| formula | symmetry | system | functional | remark | result |
|---|---|---|---|---|---|
| crystalline Mo$_3$WC$_4$–alumina interface | - | - | ML-r²SCAN | a learned potential made the glass | work of separation with slabs frozen at the interface geometry 0.88 J/m^2 |
| Gd$_2$HfMgO$_6$ | Ibca, #73 | - | ML-HSE | without LO-TO splitting | ω$_{max}$(Γ) 689 cm⁻¹ |
| Ba$_8$Hf$_3$O$_{24}$Sb$_4$ | Cmmm, #65 | (221) surface, from the bulk band edges | ML-HSE | - | ionization energy 6.11 eV |
| two-layer GeSb$_2$Te$_4$ | - | - | ML-r²SCAN+rVV10 | this method failed a lab check | interfacial work of separation 0.328 J/m^2 |
| ZrGa2Ge | Cmcm | (130) surface | ML-r²SCAN | - | DFT-r2SCAN adsorption energy of atomic hydrogen -0.16 eV |
| junction between β-Ga$_{1.75}$Al$_{0.25}$O$_3$ and β-Al$_{1.25}$In$_{0.25}$Ga$_{0.5}$O$_3$, coherently strained to ($\bar{2}$01)-oriented β-Al$_{1.25}$Ga$_{0.75}$O$_3$ | - | - | an ML model of a dielectric-dependent hybrid+SOC | this method failed a lab check | conduction band offset (second layer relative to the first layer) 0.56 eV |
| CsPuHBr6 | P1 | - | ML-r²SCAN+rVV10 | - | predicted band gap E$_g$ 0.91 eV |
| MoNi$_4$ on silicon(110) | - | - | ML-r²SCAN with HSE06 band edges | this method failed a lab check | Schottky barrier Φ$_n$ 0.55 eV |
| AuGaO$_5$Sc$_2$ | P$\bar{6}$m2, #187 | - | ML-r²SCAN | - | average electron effective mass 0.62 m₀ |
| Ca$_2$O$_4$Zr | Pbam, #55 | La replacing Ca (La$_{\mathrm{Ca}}$) | ML-HSE | further charges may be stable | trap level E$_t$ − E$_v$ (0/+1) 5.04 eV |
| amorphous Se$_{0.58}$Te$_{0.27}$Ga$_{0.09}$Ge$_{0.06}$ | - | - | ML-HSE | a learned potential made the glass | predicted bandgap without tail states 1.66 eV |
| O$_9$Pb$_2$V$_3$ | Cc, #9 | at a temperature of 300 K | ML-r²SCAN+U | - | κ$_L$ (isotopically pure) 1.23 W m-1 K-1 |
| Nd₂CoRuP₂ | P-4m2 | (0 0 1) surface | ML-RPBE | - | ΔE$_{ads}$(OH) at the RPBE level -1.35 eV |
| Ba$_2$Fr$_2$GeI$_{10}$Rb$_2$ | P1, #1 | - | ML-r²SCAN+rVV10 | - | predicted band gap E$_g$ 3.22 eV |
| Al2SiTe | I-42d | Bi on Te's site | an ML model of the study of a defect (r²SCAN, against HSE06's band edges) | further charges may be stable | defect formation energy E$_f$ (E$_F$ at midgap, most favorable chemical potentials) 0.74 eV |
| rhombohedral trinickel diselenide (10$\bar{1}$1) on top of cubic zinc selenide (110) | - | - | ML-r²SCAN+rVV10 with HSE06 band edges | this method failed a lab check | Schottky barrier Φ$_n$ 0.95 eV |